Approximate values: calculated results with some random noise added.

For reference, the approximate HSE06 transition level ε(+2/+1) measured from the VBM for a niobium-on-hafnium substitution paired with a native oxygen interstitial (Nb(Hf)–Oᵢ) in monoclinic hafnium oxide (P2₁/c, #14) (remark: Nb_Hf–O_i(+1) is lower with its parts further apart) is 0.6 eV.
If you need the transition level ε(+1/-3) measured from the VBM for a fluorine-on-oxygen substitution paired with a titanium-site vacancy (F(O)–V(Ti)) in rutile (titanium dioxide) (remark: sensitive to the host's soft mode; the host may rearrange around F_O–v_Ti(+1); F_O–v_Ti can rearrange into a lower defect), approximate HSE06 gives 0.82 eV.
We report the approximate PBE0 transition level ε(+1/0) measured from the VBM for Ca on Al's site in wurtzite AlN (P63mc) as 0.6 eV.
We report the approximate r2SCAN transition level ε(+4/0) measured from the VBM for N on O's site in rutile GeO2 (P42/mnm) (remark: the host may rearrange around N_O(+4)) as about -0.32 eV.
System: a carbon-on-nitrogen substitution paired with a zirconium-on-aluminum substitution (C(N)–Zr(Al)) in wurtzite aluminum nitride; functional: approximate HSE06; transition level ε(+1/0) measured from the VBM: about 1.05 eV.
Approximate PBE0 transition level ε(+1/-1) measured from the VBM for a germanium-on-aluminum substitution paired with an yttrium-on-aluminum substitution (Ge(Al)–Y(Al)) in wurtzite aluminum nitride (P6₃mc, #186) (remark: the host may rearrange around Ge_Al–Y_Al(-1)): about 4.9 eV.
Result for a titanium-on-gallium substitution paired with a native oxygen interstitial (Ti(Ga)–Oᵢ) in beta-gallium oxide (C2/m, #12), approximate r2SCAN level, transition level ε(+1/-1) measured from the VBM: about 1.34 eV.
We consider a tin-on-germanium substitution paired with a silicon-site vacancy (Sn(Ge)–V(Si)) in zinc-blende Si₀.₅Ge₀.₅ (F-43m, #216, ordered alloy phase), for which the approximate r2SCAN transition level ε(-1/-2) measured from the VBM is 0.22 eV.
The predicted transition level ε(-1/-2) measured from the VBM for a boron-on-magnesium substitution paired with a lithium-on-magnesium substitution (B(Mg)–Li(Mg)) in rock-salt magnesium oxide (remark: at or just beyond a band edge in HSE06), using approximate HSE06, is 6.30 eV.
Note on a vacancy of Al next to interstitial H in rhombohedral LaAlO3 (R-3c) (remark: the host may rearrange around v_Al–H_i(+2); the host may rearrange around v_Al–H_i(+1)): transition level ε(+2/+1) measured from the VBM with approximate HSE06 is 1.29 eV.
At the approximate r2SCAN level, the transition level ε(0/-1) measured from the VBM for a substitutional gold dopant paired with a substitutional tellurium dopant (Au(Si)–Te(Si)) in diamond cubic silicon is about 0.8 eV.
The table lists the approximate r2SCAN transition level ε(+2/+1) measured from the VBM for an aluminum-on-hafnium substitution paired with an oxygen-site vacancy (Al(Hf)–V(O)) in hafnium oxide (Pca2₁, #29) as about -0.1 eV.
Within approximate PBE0, the transition level ε(+2/+1) measured from the VBM for a magnesium-on-zirconium substitution (Mg(Zr)) in baddeleyite (zirconia) (remark: the host may rearrange around Mg_Zr(+2); the host may rearrange around Mg_Zr(+1)) comes to 0.72 eV.
Q: What is the approximate PBE0 transition level ε(0/-2) measured from the VBM for a fluorine-on-oxygen substitution paired with an oxygen-on-nitrogen antisite (F(O)–O(N)) in sinoite (disilicon dinitride oxide)? A: about 5.99 eV.
The transition level ε(+1/-1) measured from the VBM for a fluorine-on-oxygen substitution paired with a magnesium-on-zirconium substitution (F(O)–Mg(Zr)) in m-zirconia (remark: the host may rearrange around F_O–Mg_Zr(+1)), according to approximate HSE06, is about 1.39 eV.
Note on O on N's site next to a vacancy of B in BN (F-43m): transition level ε(0/-1) measured from the VBM with approximate r2SCAN is 1.4 eV.
